Crystal; Symmetry; System; Method; Remark; Result
GaAs0.125Sb0.875/In0.1875Al0.625Ga0.1875P on AlAs0.8125Sb0.1875(001); -; -; ML-HSE06+SOC; this method failed a lab check; electron barrier from the first layer into the second -0.32 eV
NaPbBi7Si6O24; P3; N_O; ML-DD-RSH-CAM; further charges may be stable; transition level above valence band (0/-1) 1.89 eV
AlAs1−xPx (x = 0.9375)/Al0.75Ga0.25As0.125P0.875 heterojunction on Al0.8125Ga0.1875P(110); -; -; ML-HSE06+SOC; this method failed a lab check; electron barrier from the first layer into the second 0.15 eV
amorphous 50.9Al2O3–24.6Y2O3–24.6SiO2 (mol%); -; -; ML-r2SCAN+rVV10; a learned potential made the glass; formation energy -3.38 eV/atom
Ga2Te3; R-3m; -; ML-r2SCAN+D4; -; shear modulus 13.6 GPa
Sr3Li8Si3Mo3Se16; P32; -; ML-G0W0 with spin-orbit coupling; -; predicted band gap 2.13 eV
ZnBeGe2N4; I-4; Dy_Zn; ML-r2SCAN with HSE06 band edges; "further charges may be stable; 4f levels left out"; transition level above valence band (+1/0) 3.75 eV
RbBSe3; P21/c; -; ML-r2SCAN+rVV10; -; mean electron mass 1.67 electron masses
CaPt3Ga2; P6/mmm; Pt migration by the interstitial mechanism, path: the easiest; ML-r2SCAN on a learned potential's paths; -; migration barrier 0.86 eV
ordered BaSe0.75S0.25; R-3m; -; ML-r2SCAN and r2SCAN+rVV10; -; electronic permittivity 4.68
ordered ZnSe0.2Te0.8; I-4m2; neutral V_Se, selenium-rich environment; ML-hybrid DFT (HSE06); -; defect formation energy 3.71 eV
NiZnSn; F-43m; (110) surface; ML-RPBE; -; adsorption energy of CO by RPBE -1.24 eV
PbHf2O6; P321; -; ML-DFT (r2SCAN); -; electronic permittivity 5.03
amorphous 33.6In2O3–42ZnO–18.2WO3–6.3Y2O3 (mol%); -; -; ML-DFT (r2SCAN); a learned potential made the glass; static dielectric constant 17.0
monolayer BiOCl on Mg(0001); -; -; ML-r2SCAN+rVV10 with HSE06 band edges; this method failed a lab check; electron barrier -0.46 eV
β-In0.25Ga1.75O3/β-AlGaO3 on β-Al1.5In0.25Ga0.25O3(010); -; -; an ML model of a dielectric-dependent hybrid+SOC; this method failed a lab check; electron barrier from the first layer into the second 1.43 eV